# Learned estimates of DFT results for known or invented materials (not first-principles results)

When a Nb monovacancy (V_Nb) in Bi7Nb3O18 in P1, triclinic (in the growth that favours it most) is calculated with ML-r2SCAN with HSE06 band edges (remark: further charges may be stable), the defect formation enthalpy with the Fermi energy at midgap is 2.11 eV.
We ran ML-r2SCAN+rVV10 on C10H13NaO9 in P-1, triclinic (at 300 K) and found that its k_L (no isotope scattering) is 1.30 W/(m·K).
We ran ML-r2SCAN+rVV10 on Bi3O3TeCl in R3m, rhombohedral and found that its E_form is -1.11 eV per atom.
When the (110) surface of NiZr2O5 in Cmmm, orthorhombic (from the bulk band edges) is calculated with ML-HSE06, the ionization potential is 6.90 eV.
We ran ML-r²SCAN on La3Zn2CrCu2Ge in P4/mmm, tetragonal and found that its ħω_p is 2.78 eV.
We ran ML-DD-RSH-CAM on a Li antisite on the Zn site (Li_Zn) in Li2ZnSiTe4 in I-42m, tetragonal (remark: further charges may be stable) and found that its trap level E_t − E_v (0/−1) is 0.19 eV.
When a Ta2GaC(0001) [P63/mmc] contact to 6H SiC(10-10) is calculated with ML-r2SCAN+rVV10 with HSE06 band edges (remark: this method failed a lab check), the Schottky barrier to the conduction band is 1.35 eV.
When Hf on Ca's site in CaHf2O5 in Cmcm is calculated with ML-r2SCAN with HSE06 band edges (remark: further charges may be stable), the trap level E_t − E_v (0/−1) is 5.62 eV.